# Properties predicted by machine learning for real and hypothetical materials

At the ML-DFT-r2SCAN level, the strontium gallium zirconium oxide SrGa2ZrO6 [R-3] shows a static dielectric constant κ of 14.6.
At the ML-DFT-r2SCAN level, IrOCl [Pmmn] shows a formation energy from the elements of -0.69 eV/atom.
At the ML-r2SCAN+rVV10 level, Y2SiTe [R-3m] shows an intraband plasma frequency of 1.87 eV.
At the ML-RPBE level, the (010) face of potassium rhodium oxide KRh2O4 [Pmmn] shows a RPBE-calculated hydrogen adsorption energy ΔE_H* of -0.09 eV.
At the ML-DFT-r2SCAN level, ordered CaTe0.0625Se0.0625S0.875 [Cc] shows an electron effective mass m* of 0.56 mₑ.
According to ML-r2SCAN+rVV10, the (001) surface of TaNiGe [Pnma] has a work function Φ of 4.65 eV.
At the ML-r2SCAN+rVV10 with HSE06 band edges level, the disilicon dinitride oxide (110)/osmium diantimonide (101) heterointerface shows a VBO (Si2N2O relative to OsSb2) of -2.05 eV.
At the ML-r2SCAN with HSE06 band edges level, N on O's site in BaMo4O8(PO4)2 [I-42m] (remark: further charges may be stable) shows a (0/1-) CTL above the VBM of 1.92 eV.
At the ML-r2SCAN with HSE06 band edges level, Va(N) in Fr2CdFe(CN)6 [Cm] (remark: further charges may be stable) shows a (0/1-) CTL above the VBM of 3.38 eV.
According to ML-r2SCAN+rVV10, the (131) face of RbLiAs2Te3 [P2/m] has an E_vac − E_VBM of 4.55 eV.
According to ML-DFT-r2SCAN, Y28Mg2Sc4SbRh [Amm2] has an intraband plasma frequency of 1.25 eV.
According to ML-DFT-HSE06, the magnesium manganese vanadium fluoride MgMnVF6 [P2_1] has an electronic dielectric constant of 2.18.